Estimates for ideal, clean interfaces

[estimated r2SCAN+rVV10] Fe3C(110) (Pnma) deposited on Ir3Si(101) (I4/mcm): work of interfacial separation = 4.6 J/m2